# Estimates from a network trained on simulations for known or invented materials (not first-principles results)

ML-r²SCAN run on LiZn2ScS4 (space group R-3m) finished: r2SCAN high-frequency relative permittivity = 6.04